Rough figures, taken from calculations and perturbed at random.

Method: approximate r²SCAN with HSE06 band edges; property: p-type SBH; structure: a film of crystalline HfWN₂ on amorphous HfO₂ (remark: a learned potential made the glass; doubtful); value: 3.54 eV.
According to approximate r2SCAN, the binding energy for Hf_Al¹⁻ + Mg_Al¹⁻ -> (Hf_Al-Mg_Al)²⁻ (positive if bound) for the Mg–Hf complex (Mg_Al–Hf_Al) in θ-Al₂O₃ equals about -0.36 eV.
The approximate HSE06+SOC number for the conduction band offset Ec(second layer) − Ec(first layer) of a Hg₀.₃₇₅Cd₀.₆₂₅Se₀.₅₆₂₅Te₀.₄₃₇₅/Zn₀.₄₃₇₅Cd₀.₀₆₂₅Mg₀.₅Te heterostructure on CdTe(001) is 1.43 eV.
Turning to the Cd-for-Al or Cd-for-Ga substitution at the heterointerface of Al₀.₂₅Ga₀.₇₅N on (0001)-oriented GaN (2D concentration of 2.85×10¹⁴ atoms per cm²), the approximate r2SCAN segregation energy from bulk GaN amounts to 0.0 eV.
Approximate LDA (VASP, on a learned potential's structure, mesh ang: 32) puts the energy of segregation per defect for the ruthenium (10-13) grain boundary containing interstitial carbon (site 1) and interstitial oxygen (site 2) at about -1.03 eV.
What does approximate HSE06 give for the binding energy for Mo_W⁰ + V_W⁰ -> (Mo_W-V_W)⁰ (positive if bound) of the vacancy–Mo complex (V_W–Mo_W) in 2H-WSe₂ (P6₃/mmc, No. 194)? about 0.1 eV.
For the Zr–Hf complex (Zr_Al–Hf_Al) in w-AlN, approximate HSE06 gives the binding energy for neutral defects (positive if bound) as about 1.0 eV.
